Surrogate-model predictions

{"formula": "monoclinic HfO2", "case": "lithium in an interstitial position adjacent to boron on the hafnium site", "xc": "surrogate HSE", "binding energy for B_Hf^{2-} + Li_i^{0} ⇌ (B_Hf-Li_i)^{2-} (energy cost of separating the pair) [eV]": 2.21}